formula	functional	remark	result
a-Si0.75Sc0.25O1.74N0.09	ML-DFT (r2SCAN)	a learned potential made the glass	formation energy -2.96 eV/atom
amorphous Si29Se26Te45	ML-r2SCAN+rVV10	a learned potential made the glass	tensile modulus 14.1 GPa